Compound & Symmetry & System & Theory & Remark & Result \\
\hline
Hf3TiZn3Ir & P63mc & - & ML-r2SCAN meta-GGA & - & formation energy -0.46 eV per atom \\
SrCu$_3$V$_2$O$_8$(OH)$_2$ & #2 & - & ML-r²SCAN+U & - & predicted band gap 2.02 eV \\
SiC(110) (F$\bar{4}$3m) on cubic GeTe(100) & - & - & ML-r²SCAN+rVV10 & this method failed a lab check & work of separation 1.68 J/m² \\
Cmcm Hf3AlN(010) on P21/c NdS2(100) & - & - & ML-r²SCAN+rVV10 with HSE06 band edges & this method failed a lab check; 4f levels left out & electron barrier -0.43 eV \\
NbMnGe/β-Ga$_2$O$_3$(100) interface & - & - & ML-r2SCAN meta-GGA & - & interface energy 1.15 J/m² \\
K(110) in contact with NaF(110) & - & - & ML-r²SCAN+rVV10 with HSE06 band edges & - & electron barrier 1.56 eV \\
NaY$_2$MgSc$_4$Se$_8$ & #119 & Sc/Y site exchange, charge: 0 & ML-r²SCAN+rVV10 & - & energy to exchange two nearby atoms -0.24 eV \\
NiAl(110) in contact with LaInO$_3$(010) & - & - & ML-r²SCAN+rVV10 & this method failed a lab check & work of separation 2.36 J/m² \\
In0.3125Al0.25Ga0.4375As/In0.375Al0.625As0.125Sb0.875 on InAs(001) & - & - & ML-HSE06 + spin-orbit coupling & this method failed a lab check & electron barrier from the first layer into the second 0.98 eV \\
β-Al$_{0.75}$In$_{0.25}$GaO$_3$/β-AlGaO$_3$ interface grown on β-Al$_{0.5}$In$_{0.5}$GaO$_3$(010) & - & - & an ML model of a dielectric-dependent hybrid + spin-orbit coupling & this method failed a lab check & hole barrier from the first layer into the second 0.02 eV \\
LaGa$_2$/β-Ga$_2$O$_3$(100) interface & - & - & ML-r2SCAN meta-GGA & - & interface energy -0.97 J/m² \\
1L α-In$_2$Se$_3$ (tetrahedral In down) contacted by Sn(100) & - & - & ML-r²SCAN+rVV10 with HSE06 band edges & this method failed a lab check & electron barrier 0.28 eV \\
hexagonal C(0001) on a BaPdS$_2$(110) substrate & - & - & ML-r²SCAN+rVV10 with HSE06 band edges & this method failed a lab check & electron barrier 0.66 eV \\
amorphous Zr64Ga22Hf14 & - & - & ML-r2SCAN meta-GGA & a learned potential made the glass & formation energy -0.17 eV/atom \\
amorphous As50Si9S28Se13 & - & - & ML-r²SCAN+rVV10 & a learned potential made the glass & Young's modulus 17.3 GPa \\
Li$_2$Cu$_2$TeO$_6$ & #12 & - & ML-r2SCAN meta-GGA & - & predicted band gap 1.53 eV \\